Surrogate-model predictions

{"formula": "β-Ga2O3", "case": "Ga on the O site next to a Sr_Ga substitution", "xc": "ML-predicted HSE06", "pair binding energy for a Fermi level at the host's own trapped hole's level [eV]": 2.3}
{"formula": "α-Al2O3", "case": "Li-on-Al substitution paired with a single Sn atom replacing Al at nearest-neighbour distance", "xc": "ML-estimated HSE06", "remark": "shallow levels aren't counted", "energy of the +2/+1 transition below the conduction band bottom [eV]": 7.74}
{"formula": "4H-SiC", "case": "O_C-Sc_Si complex", "xc": "estimated HSE06", "binding energy (positive if they attract) (O_C(0) + Sc_Si(-1) → O_C–Sc_Si(-1)) [eV]": 1.57}
{"formula": "2H-AlN", "case": "C_N-Li_i pair", "xc": "ML-predicted HSE06", "binding energy for C_N(+3) + Li_i(+1) → C_N–Li_i(+4) [eV]": -0.55}
{"formula": "monoclinic ZrO2", "case": "Nb on Zr's site next to Si on O's site", "xc": "ML-predicted HSE06", "remark": "shallow levels aren't counted", "charge transition level (+7/+5) below the conduction band minimum [eV]": 3.06}
{"formula": "zinc-blende GaAs", "case": "complex of substitutional Ag on the Ga sublattice and a V_Ga vacancy", "xc": "estimated HSE06", "complex binding energy for total charge -4 [eV]": -0.54}
{"formula": "wurtzite GaN", "case": "first-neighbour pair formed by one Be atom in an interstitial position and substitutional Ti on the Ga site", "xc": "ML-HSE06", "binding energy for E_F pinned at mid-gap [eV]": -0.85}
{"formula": "polar orthorhombic HfO2", "sg": "Pca21", "case": "extra Ni atom between lattice sites in the first coordination shell of Ta at a site normally held by Hf", "xc": "ML-HSE06", "binding energy of the -3 complex [eV]": 1.1}
{"formula": "diamond cubic Si", "sg": "Fd-3m", "case": "Al_Si substitutional defect and Pd on the Si sublattice side by side", "xc": "ML-predicted HSE06", "association energy for Al_Si(-1) + Pd_Si(+1) → Al_Si–Pd_Si(0) [eV]": 0.91}
{"formula": "rutile TiO2", "sg": "P42/mnm", "case": "Hf_Ti-In_Ti complex", "xc": "ML-HSE06", "complex binding energy, Hf_Ti(0) + In_Ti(+1) → Hf_Ti–In_Ti(+1) [eV]": 0}
{"formula": "hexagonal BN", "case": "La at a B site paired with a Ni_i interstitial", "xc": "estimated HSE06", "remark": "shallow levels aren't counted", "transition level above valence band (-1/-2) [eV]": 5.41}
{"formula": "Hf0.5Zr0.5O2 in hafnia's polar orthorhombic form, with Hf and Zr in alternate (001) planes", "case": "complex of substitutional In on the Hf site and the Mn interstitial at nearest-neighbour separation", "xc": "surrogate HSE06", "remark": "shallow levels aren't counted", "location of ε(+2/+1) above the valence band edge [eV]": 2.33}